Neural-network predictions for materials that may not exist (not calculations):

ML-r²SCAN+U run on Ba₅Gd₈Co₄O₂₁ (#87), T = 300 K finished: isotopically pure lattice thermal conductivity = 2.2 W/(m K)
ML-DFT (r2SCAN) run on Cu₃Mg (#229) finished: predicted band gap = 0.0 eV
ML-r²SCAN+rVV10 run on Cd(0001)/single-layer PtS₂ contact finished: unrelaxed work of separation = 0.6 J/m²
ML-hybrid DFT (HSE06) run on PbAs2O6 (Pnma) finished: electronic permittivity = 3.8
ML-r²SCAN+rVV10 run on Zr₂PTe₂ (#166), Zr_P + P_Zr antisite pair, charge: 0 finished: energy to exchange two nearby atoms = 4.8 eV
ML-r²SCAN+rVV10 run on C₁₃H₈CuN₇O (#9) finished: hole mass = 8 m_e
ML-r²SCAN+rVV10 run on CsY₂AsS₂ (#5) finished: mean electron effective mass = 0.5 m_e
ML-DFT (r2SCAN) run on Mo, dilute Sc impurity finished: heat of solution from its element = -0.1 eV
ML-DFT (r2SCAN) run on FeCo₃Ge₄ (#229) finished: predicted band gap = 0.0 eV
ML-r²SCAN+rVV10 run on ordered Cd₀.₅Zn₀.₅Se (#122), Cd_Zn + Zn_Cd antisite pair, charge: 0 finished: energy to exchange two nearby atoms = 0.0 eV
ML-r²SCAN+D3 run on non-crystalline germanium-silicon-antimony-tellurium-sulfur (30 at.% Ge, 17 at.% Si, 6 at.% Sb, 39 at.% Te and 8 at.% S) (remark: a learned potential made the glass) finished: formation energy = 0.0 eV/atom
ML-r²SCAN+rVV10 run on C11H10ClN3O (P-1) finished: predicted band gap = 3.0 eV
ML-DFT (r2SCAN) run on Sr2LuGaSe5 (Cmc21), (111) surface, from the bulk band edges finished: ionization energy = 5.5 eV
ML-r²SCAN+rVV10 with HSE06 band edges run on Ag₂HgSnTe₃S (#8), fluorine on the tellurium site (F_Te) (remark: further charges may be stable) finished: transition level above valence band (+1/0) = 0.5 eV
ML-DFT (r2SCAN) run on non-crystalline Zn₃₀.₆Ge₇.₃Mg₅Ga₂.₇O₅₄.₃ (remark: a learned potential made the glass) finished: static dielectric constant = 11
ML-r²SCAN+rVV10 run on B2 TiRe(110) grown on cubic RuGe(100) (remark: this method failed a lab check) finished: work of separation = 4.4 J/m²
ML-r²SCAN+D4 run on Sb₃P₂S₅Cl₂F₃ (#4) finished: predicted band gap = 2.5 eV
ML-r²SCAN+rVV10 run on Cu₃AsS₃ (#198), Cu_As + As_Cu antisite pair, charge: 0 finished: energy to exchange two nearby atoms = 1.7 eV
ML-DFT (r2SCAN) run on Gd₁₂PaNb₃O₂₈ (#12) finished: formation energy = -3.7 eV/atom
ML-r²SCAN+rVV10 run on BaCoUS₃(010) slab (#63) finished: work function = 1.6 eV
ML-DFT (r2SCAN) run on Ga₂Fe₄NiPd (#164) finished: predicted band gap = 0.0 eV
ML-DFT (r2SCAN) run on I in hcp Co at 900 K finished: free energy of segregation to grain boundaries = -1.1 eV
ML-DFT (r2SCAN) run on ZrAs/Si(100) Schottky junction finished: interface energy = 1.1 J/m²
ML-DFT (r2SCAN) run on Sr₂PrTaO₆ (#225) finished: shear modulus = 56 GPa